Machine-learning estimates, not calculations

According to ML-predicted HSE06, Ge replacing a B atom paired with a F interstitial in h-BN in P63/mmc (remark: shallow levels aren't counted) has a transition level below conduction band (0/-1) of 0.97 eV.

At the ML-estimated HSE06 level, interstitial O beside Nb at a B site in zinc-blende BAs (remark: shallow levels aren't counted) shows a transition level below conduction band (+2/+1) of 1.3 eV.

According to ML-estimated HSE06, the B_Zr-Ca_Zr complex in monoclinic ZrO2 (remark: shallow levels aren't counted) has a charge transition level (0/-1) below the conduction band minimum of 4.2 eV.

At the ML-HSE06 level, Y substituting for Cd next to the I-on-Te substitution in zinc-blende CdTe (remark: shallow levels aren't counted) shows a +2/0 transition level relative to the CBM (downward) of 0.12 eV.

According to ML-estimated HSE06, a nearest-neighbor pair of a Li_i interstitial and a Cr atom at an interstitial site in 4H-SiC in P63mc (remark: shallow levels aren't counted) has a CBM-referenced depth of ε(+3/+2) of 2.67 eV.

According to ML-HSE06, a complex of Mg at a Zr site and a Co_i interstitial in HfZrO4 in Pc (an ordered alloy) (remark: shallow levels aren't counted) has an energy of the +2/+1 transition below the conduction band bottom of 4.34 eV.

According to surrogate HSE06, a single Fe atom replacing Zn adjacent to an extra Cu atom between lattice sites in wurtzite ZnO (remark: shallow levels aren't counted) has a CBM-referenced depth of ε(+2/+1) of 1.37 eV.

According to ML-HSE06, Ga in place of one Ti atom next to a Te atom occupying an O site in anatase TiO2 in I41/amd (remark: shallow levels aren't counted) has a depth of the +5/+3 level below the CBM of 2.08 eV.

At the estimated HSE06 level, the 1NN complex of an interstitial N atom with a single Cu atom replacing Hf in monoclinic HfO2 in P21/c (remark: shallow levels aren't counted) shows a E_C − ε(+2/+1) of 4.56 eV.

At the surrogate HSE06 level, C at a Se site next to interstitial Cr in zinc-blende ZnSe (remark: shallow levels aren't counted) shows a ε(+1/0) measured down from the conduction band edge of 2.09 eV.

At the surrogate HSE06 level, the Nb_Mg-Sc_Mg pair in rock-salt MgO (remark: shallow levels aren't counted) shows a depth of the +3/+2 level below the CBM of 3.31 eV.

According to ML-predicted HSE06, a Zr_Ca substitution beside substitutional Zn on the Ca sublattice in fluorite CaF2 (remark: shallow levels aren't counted) has a +3/+2 transition level relative to the CBM (downward) of 8.94 eV.

According to ML-HSE06, a complex of the Lu-on-Zn substitution and an interstitial O atom at nearest-neighbour separation in InGaZnO4 in P2/m (an ordered alloy) (remark: shallow levels aren't counted) has a depth of the +2/+1 level below the CBM of 2.77 eV.

At the ML-estimated HSE06 level, a complex of substitutional C on the O sublattice and Sr on the Be site in α-BeO (remark: shallow levels aren't counted) shows a 0/-1 transition level relative to the CBM (downward) of 4.7 eV.

According to ML-estimated HSE06, an interstitial Cu atom next to one S atom in place of a host O atom in cubic In2O3 (remark: shallow levels aren't counted) has a CBM-referenced depth of ε(+2/+1) of 1.18 eV.

At the estimated HSE06 level, the C_N-Li_i pair in orthorhombic Si2N2O (remark: shallow levels aren't counted) shows a charge transition level (0/-2) below the conduction band minimum of 0.61 eV.

At the surrogate HSE06 level, interstitial Cl paired with Co at an interstitial site at nearest-neighbour distance in α-Al2O3 in R-3c (remark: shallow levels aren't counted) shows a ε(+3/+2) measured down from the conduction band edge of 5.96 eV.

At the surrogate HSE06 level, the Fe_Ga-Ga_i pair in wurtzite GaN (remark: shallow levels aren't counted) shows a distance of the +3/+2 level below the conduction band of 2.6 eV.

At the ML-estimated HSE06 level, As on Si's site next to Pd on Si's site in zinc-blende SiGe (an ordered alloy) (remark: shallow levels aren't counted) shows a transition level below conduction band (+1/0) of 0.82 eV.

According to surrogate HSE06, Re replacing a Ti atom paired with Y at a Ti site in tetragonal SrTiO3 in I4/mcm (remark: shallow levels aren't counted) has a depth of the 0/-1 level below the CBM of 0.48 eV.

According to ML-HSE06, a complex of K replacing an Al atom and Mn in place of one Al atom in zinc-blende AlAs in F-43m (remark: shallow levels aren't counted) has a transition level below conduction band (-2/-3) of 0.31 eV.

According to ML-estimated HSE06, Pt on Si's site next to interstitial Cu in diamond cubic Si in Fd-3m (remark: shallow levels aren't counted) has a +1/0 level below the conduction band minimum of 0.67 eV.

At the ML-estimated HSE06 level, substitutional Fe on the Hf sublattice paired with S replacing an O atom in hafnon, HfSiO4 (remark: shallow levels aren't counted) shows a 0/-1 level below the conduction band minimum of 4.95 eV.

At the ML-estimated HSE06 level, the Al_Si-Al_Si pair in β-Si3N4 (remark: shallow levels aren't counted) shows a 0/-1 level below the conduction band minimum of 5.11 eV.